Note: every value here is a machine-learned estimate of the named method's result; none was calculated or measured. Some random noise has been added.

If you need the binding energy (cost of moving the two defects far apart, all species neutral) for one Cr atom in an interstitial position next to a single P atom replacing Sb in GaSb (F-43m), ML-HSE06 gives 0.5 eV.
This section concerns the vacancy-dopant cluster In2V in Ge after capturing one F atom in an interstitial position, whose interstitial binding energy (relative to the existing neutral cluster and a distant neutral interstitial, positive if bound) in ML-HSE06 is about 1.6 eV.
System: substitutional Al on the Si site immediately neighbouring the Mo_Si substitutional defect in Si; functional: ML-HSE06; pair dissociation energy (energy needed to split the neutral pair into isolated neutral defects): -0.3 eV.
With the ML-HSE06 functional, the pairwise binding energy for an interstitial C atom with substitutional Zn on the Si site as its nearest neighbour in silicon (remark: all defects neutral) works out to about 1.90 eV.
The defect binding energy (pair and separate parts all uncharged, positive means bound) that ML-HSE06 assigns to a complex of the Si_Ga substitutional defect and substitutional W on the Ga site at nearest-neighbour separation in zinc-blende GaSb is 0.4 eV.
